Machine-learning estimates, not calculations

| formula | method | W_sep [J m⁻²] |
|---|---|---|
| Pnma PdSi(011) on P4/mbm Hf3Ge2(100) | ML-r²SCAN+rVV10 | 3.09 |
| cubic CuAu3(100) deposited on cubic Nb(110) | ML-r²SCAN+rVV10 | 4.16 |
| cubic BaMoO3(110) deposited on TiSi2(021) (Cmcm) | ML-r²SCAN+rVV10 | 1.36 |
| tetragonal SrGa4(101) deposited on cubic Pd3Sn(100) | ML-r²SCAN+rVV10 | 3.25 |